Estimates, from a fitted model

# ML-estimated band gap E_g [electron volts]; ML-estimated thermal conductivity κ [W/(m K)]; ML-estimated incompressibility [GPa]; ML-estimated formation enthalpy [eV/atom]; ML-estimated high-frequency dielectric constant
In2FeS3.5Se0.5: 1.29 2.1 53 -0.69 6.9
Dy6Ga2Hg3SeTe14: 0.90 0.61 42.8 -1.06 9.7
Br3La4NO3: 4.29 2.0 55 -3.07 4.40
ScCuTeO: 1.45 2.4 79 -1.86 9.1
EuH3K (Pm-3m, cubic): 2.00 3.8 21.5 -0.53 4.41
Zn0.97Al0.03O: 3.35 24 143 -1.86 3.65
TlCeO3: 2.48 2.8 136 -2.46 5.6
I3S2SbSr2: 2.03 0.63 23.0 -1.42 5.3
Ba2HfS2Te2: 1.01 0.76 51 -1.94 7.5
AlLa3S6 (R-3, rhombohedral): 2.90 1.4 70 -2.21 6.2
Cs2NaV0.85Ir0.15F6: 2.89 1.0 37.3 -3.12 2.24
Ba3Bi4S9: 1.21 0.69 37.7 -1.13 10.0
Sb2Se2.03S0.97: 1.25 0.9 30.9 -0.27 15.2
Cu1.8Zn0.2O: 2.08 2.5 113 -0.65 6.7
Ag3NbS3.62Se0.38: 2.28 0.67 28.1 -0.52 5.2
SbP2N3TeCl10: 2.66 0.9 10.6 -0.52 3.65
Pnma Sr1.9Ba0.1SnS3F2: 2.62 1.3 46.4 -2.39 4.23
Na2In4Ag4Se9: 1.51 0.50 38.3 -0.59 7.4
Ba2Ni0.03Mg0.97TeO6: 3.49 4.6 132 -2.63 3.65
P-1 Re2NiH7.36Na0.64O12: 3.12 1.7 31.2 -1.32 3.08
Mn0.9Cu0.1O2: 1.21 9 161 -1.77 8.0
In1.41Ga0.59CuS3.5: 1.71 2.0 64 -0.70 7.0
Zn0.55S0.7Ga0.3P0.45: 2.02 3.3 65 -0.74 7.2
CdGeNa2S4: 2.93 1.5 33.9 -0.95 4.28